Estimates from a network trained on simulations

When CeNi<sub>2</sub>Rh<sub>2</sub> (P4/nmm) is calculated with ML-DFT-r2SCAN, the Drude plasma energy ħΩ_p is 3.07 eV.